Estimates, from a fitted model

Columns: ML-estimated average volume per atom [Å³]; ML-estimated point of fusion [kelvins]
Ca₂O₆ScV | 11.74, 2070
Ti₅AgS₈ | 18.57, 1592
RbZn₄SbO₇ | 13.15, 1687
SmGe₂Rh₂ (I4/mmm) | 17.63, 1916
EuH₃CSeO₇ | 11.12, 806
BaMoP₂O₇ (P2₁/c) | 14.10, 1378
Cd₃Ag₂Se₄O₁₂ | 15.04, 892
Lu₃Cu₄Ge₄ | 16.83, 1633
H₉NiN₃Cl₃ | 10.84, 559
AlH2Ba3SF9 | 15.52, 971
Cs₂TaLiS₄ | 31.1, 1136
Cu₃Bi₇IO₁₃ | 16.22, 1236
IrPbS₃ | 20.3, 1278
Sr₂NdVO₆ | 15.01, 1995
SbC₃OBS₂F₆ | 16.00, 413
GaSb₀.₁₅P₀.₈₅O₄ | 12.83, 1224
Ca₇RbH₃Ni₃O₁₂ | 12.38, 1625
ordered ClLi₀.₅Rb₀.₅ | 26.7, 805
Rb₂CrS₄ | 29.3, 882
Cs₃NdP₂O₈ | 17.93, 1527
Gd₆Pt(SnS₇)₂ | 21.7, 1567
Ge₀.₁₃Sn₀.₈₇Te | 31.2, 926
Pr₂O₅ | 13.57, 2036
Ni₂P₃ | 13.40, 1153